Output of a DFT surrogate for possibly hypothetical materials (not calculations):

Q: What does ML-r²SCAN+rVV10 give for hafnium aluminum calcium oxynitride glass (Hf0.71Al0.23Ca0.06O1.238N0.391) (remark: a learned potential made the glass)?
A: The energy of formation ΔE_f is -3.09 eV atom⁻¹.

Task: estimate the ML-r²SCAN+rVV10 result for Zn0.6W0.22Ge0.15Al0.03O1.6 glass (remark: a learned potential made the glass).
Answer: energy of formation ΔE_f -1.89 eV atom⁻¹

Q: What does ML-r²SCAN+rVV10 give for Si0.59Y0.23Nb0.18O1.98 glass (remark: a learned potential made the glass)?
A: The energy of formation ΔE_f is -3.14 eV atom⁻¹.

Q: What does ML-r²SCAN+rVV10 give for Se0.78Ge0.22 glass (remark: a learned potential made the glass)?
A: The energy of formation ΔE_f is -0.11 eV atom⁻¹.

Q: What does ML-r2SCAN give for H0.81B0.15La0.04 glass (remark: a learned potential made the glass)?
A: The energy of formation ΔE_f is -0.87 eV atom⁻¹.

Q: What does ML-r²SCAN+rVV10 give for InWOx glass (In:W = 76:24) (remark: a learned potential made the glass)?
A: The energy of formation ΔE_f is -1.94 eV atom⁻¹.

Q: What does ML-r²SCAN+rVV10 give for amorphous Zr75Sr25 oxide (remark: a learned potential made the glass)?
A: The energy of formation ΔE_f is -3.60 eV atom⁻¹.

Q: What does ML-r²SCAN+rVV10 give for amorphous Sc61B39 oxide (remark: a learned potential made the glass)?
A: The energy of formation ΔE_f is -3.34 eV atom⁻¹.